Surrogate-model predictions

formula  space group  case  functional  remark  result
carborundum  F4̄3m, cubic  vacancy-assisted diffusion of substitutional tin on carbon sites, 3C, q = +2  surrogate r²SCAN  -  migration barrier 6.51 eV
HfO2  Pca21  Ti on Hf's site next to interstitial Co  ML-HSE06  shallow levels aren't counted  ε(0/−) − Ev 4.51 eV
ordered Hf₀.₅Zr₀.₅O₂  Pc, monoclinic  chromium-cadmium pair (Crᵢ–Cd_Zr), ordered arrangement of the alloy atoms  ML-predicted HSE06  shallow levels aren't counted  ε(+/0) − Ev 2.61 eV
α-quartz silicon(IV) oxide  P3₂21, trigonal  hafnium-silver pair (HfSi–AgSi)  surrogate HSE06  -  pair binding energy for Fermi level at the valence band maximum (isolated defects minus complex) 0.71 eV
zinc-blende indium monophosphide  F4̄3m, cubic  oxygen-arsenic pair (OP–AsIn)  ML-predicted HSE06  shallow levels aren't counted  ε(0/−) − Ev 1.31 eV
cubic diindium trioxide  -  silicon-beryllium pair (SiIn–BeIn)  surrogate HSE06  -  pair binding energy for Be_In (q = 0) + Si_In (q = +1) -> (Be_In-Si_In) (q = +1) (isolated defects minus complex) 0.72 eV
monoclinic ZrO2  P21/c  In on Zr's site next to Sc on Zr's site  ML-estimated HSE06  -  pair binding energy for In_Zr (q = 0) + Sc_Zr (q = 0) -> (In_Zr-Sc_Zr) (q = 0) (isolated defects minus complex) 1.02 eV
zinc telluride  F4̄3m, cubic  bromine hopping between interstitial positions, zinc-blende, q = +1  surrogate r²SCAN  -  migration barrier 0.59 eV